crystal; space group; system; theory; remark; result
glassy Al19.9Si7.4B5.5P4.1O63.1; -; -; ML-r2SCAN+rVV10; a learned potential made the glass; density 2.6 g/cm³
glassy Si16.8Al8.6Ta6.7Y5.2O46.4N16.3; -; -; an ML model of a learned potential; -; density 4.2 g/cm³
CaNa2SbH; No. 123; -; ML-r2SCAN meta-GGA; -; formation energy -0.7 eV/atom
CsLaGeO4; Pnma; -; ML-HSE06 hybrid DFT; -; estimated band gap 5.6 eV
Ni8V2Sr3O17; No. 71; -; ML-r2SCAN+U and HSE06; -; static dielectric constant 15
Sc4GeNAs; No. 107; -; ML-r2SCAN meta-GGA; -; estimated band gap 0.0 eV
HfTaNi4; Imma; (001) surface; ML-r2SCAN meta-GGA; -; surface energy 2.5 J/m2
Mn4Al9Fe12Si4Sn3; F-43m; -; ML-r2SCAN meta-GGA; -; shear modulus 66 GPa
Sc5Ba5S12(121) slab; No. 87; -; ML-r2SCAN meta-GGA; -; work function 3.0 eV
Sb(0001) on Ni2B(112) (CuAl2 structure); -; -; ML-r2SCAN+rVV10; this method failed a lab check; work of separation 1.8 J/m²
Ca3BiSb2As3Pd6; No. 6; -; ML-r2SCAN meta-GGA; -; shear modulus 25 GPa
amorphous Y50Ba50 oxide; -; -; ML-r2SCAN with HSE06's shift; "a learned potential made the glass; this method failed a lab check"; estimated Tauc gap 4.3 eV
Sr3B3Ge2SbO14(10-10) slab; No. 150; -; ML-r2SCAN meta-GGA; -; ionization energy 6.4 eV
VTe2/single-layer arsenene contact; -; -; ML-r2SCAN+rVV10; -; unrelaxed work of separation 0.3 J/m²
amorphous Ge8Te86Se6; -; -; ML-r2SCAN+rVV10; a learned potential made the glass; density 5.6 g/cm³
Nb3Pt; Pm-3n; -; ML-r2SCAN meta-GGA; without LO-TO splitting; highest zone-center phonon frequency 256 cm-1
CsGa(NH2)F3; P212121; (001) surface; ML-r2SCAN meta-GGA; -; ionization energy 6.1 eV
K3RbSeS; No. 166; -; ML-HSE06 hybrid DFT; -; estimated band gap 3.0 eV
Pb(111)/single-layer MoSSe (Se side down) contact; -; -; ML-r2SCAN+rVV10; -; unrelaxed work of separation 0.4 J/m²
Al8Zn2V; No. 12; -; ML-r2SCAN meta-GGA; -; plasma energy in r2SCAN 4.1 eV
K2ScGe4O11H; No. 11; -; ML-r2SCAN meta-GGA; -; hole mass 12 m_e
C12H20BPSi; No. 4; -; ML-r2SCAN meta-GGA; -; electronic permittivity 2.7
Pt(111) on a ScN(001) (rock salt structure) substrate; -; -; ML-r2SCAN+rVV10 with HSE06 band edges; -; electron barrier 0.2 eV
Cu3Pd4Sr2(111) slab; No. 64; -; an ML model of the study of adsorption in HSE06 (starting from r2SCAN's structures); -; adsorption energy of H by HSE06 -0.7 eV